# Predictions of a model fitted to DFT for real and hypothetical materials (not simulated directly)

We ran ML-r²SCAN on Sr2InSe4 (space group Pnma) and found that its predicted least direct gap slope with log volume is 0.48 eV.

When Sr2La4Ga5 (space group Fmmm) is calculated with ML-r²SCAN, the plasmonic quality −ε1/ε2 at 633 nm is 0.10.

When Ti2Ru3Ga (space group P4/mmm) is calculated with ML-r²SCAN, the interband ε2 (0.75 eV) is 12.6.

We ran ML-r2SCAN+rVV10 shifted to the HSE06 gap on GdF3 (space group C2/m) and found that its Abbe number is 115.